Q: What does ML-r2SCAN give for a neutral missing Cr atom (v_Cr) in Mn2AlCr3S8 (#166) (Cr-rich)?
A: The formation energy is 5.19 eV.